Machine-learning estimates, not calculations

{"compound": "α-aluminum oxide", "system": "silicon–tellurium defect pair (SiAl–TeO)", "method": "surrogate HSE06", "remark": "shallow levels aren't counted", "(+5/+4) CTL below the CBM [eV]": 7.84}
{"compound": "zinc-blende gallium(III) phosphide", "space_group": "F-43m", "system": "chlorine–phosphorus defect pair (ClP–PGa)", "method": "estimated HSE06", "association energy for Cl_P^{0} + P_Ga^{-2} → (Cl_P-P_Ga)^{-2} (positive = bound) [eV]": 2.02}
{"compound": "silicon-I", "system": "tellurium–iron defect pair (Te_Si–Fe_i)", "method": "ML-HSE06", "association energy for Te_Si^{+2} + Fe_i^{0} → (Te_Si-Fe_i)^{+2} (positive = bound) [eV]": 0.13}
{"compound": "CuAu-I ordered InGaAs2", "space_group": "P-4m2", "system": "germanium–hydrogen defect pair (Ge_In–H_i), ordered mixed crystal", "method": "estimated HSE06", "remark": "shallow levels aren't counted", "(+2/0) CTL above the VBM [eV]": 0.43}